Machine-learning estimates for real and hypothetical materials (not simulated directly):

At the ML-r²SCAN level, Zn3InAlSe6 in R3 shows a distance to the next conduction band of 0.97 eV.
According to ML-r2SCAN+U, CaNiZnF6 in P-31c, No. 163 (300 K) has a four phonon percent of heat carrying phonons scattering of 7.3.